ordered Y2Ge0.5Sn0.5S in I-4m2
functional: ML-DFT-r2SCAN
C66: 43 GPa

ordered Ba4Sr1.5Ca0.5Bi3Sb in P-3m1
functional: ML-r²SCAN+rVV10 and r²SCAN
effective LO phonon energy ħω_LO: 13 meV

Ag2CdGeSe2S2 in C2
functional: ML-r²SCAN+rVV10 and r²SCAN
largest squared thickness coupling factor: 1.4 %

CaY2VO6 in P21/c
functional: ML-r²SCAN+U
ν: 0.29

Ta2NbZn6Pd3 in P4/mmm
functional: ML-DFT-r2SCAN
reflectivity at the bottom of the spectral dip: 46 %

ordered Cs0.25Na0.75Li3SiO4 in P-1, at 300 K
functional: ML-DFT-r2SCAN
phonon thermal conductivity parallel to c: 1.7 W m⁻¹ K⁻¹

Mn6Cu2IrRh8 in Pmmm
functional: ML-DFT-r2SCAN
product of resistivity and electron mean free path along the least favourable axis: 20 ×10⁻¹⁶ Ω m²

MgRhBi in Pnma
functional: ML-DFT-r2SCAN
ωp,min: 3.3 eV